| formula | space group | method | remark | estimated energy band gap [eV] |
|---|---|---|---|---|
| Nd₁₆Al₂Sn₂PdPt | C2/m, monoclinic | ML-r²SCAN | 4f levels left out | 0.00 |